compound; space group; system; functional; remark; result
CoTi4N3; P63/mmc; -; ML-GGA-PBEsol; -; K_0 237 GPa
MnZn3In2Pb2S8; P-4m2; Cu on S's site, in the growth that favours it most; ML-r2SCAN with HSE06 band edges; further charges may be stable; E_form (E_F at midgap) 1.7 eV